Machine-learning estimates, not calculations

Q: What does ML-predicted HSE give for P on O's site next to Sr on Zr's site in monoclinic ZrO2 (P21/c)?
A: The pair binding energy for P_O•• + Sr_Zr′′ ⇌ (P_O-Sr_Zr)× (positive = bound) is 1.46 eV.

Q: What does ML-HSE give for S on C's site next to Zr on C's site in C (Fd-3m)?
A: The pair binding energy for S_C′ + Zr_C× + e⁻ ⇌ (S_C-Zr_C)′′ (positive = bound) is 1.62 eV.

Q: What does surrogate HSE give for S on Si's site next to Ti on Si's site in 4H-SiC (P63mc)?
A: The pair binding energy for S_Si× + Ti_Si× ⇌ (S_Si-Ti_Si)× (positive = bound) is 0.53 eV.

Q: What does estimated HSE give for the (Sn_In–Beᵢ) defect complex in cubic indium(III) oxide?
A: The pair binding energy for neutral defects (positive = bound) is -0.72 eV.